{"compound": "triclinic GaAsO3Se", "space_group": "P1", "method": "ML-r²SCAN with spin–orbit coupling", "spin-orbit-induced spin splitting in the valence band [meV]": 7.4}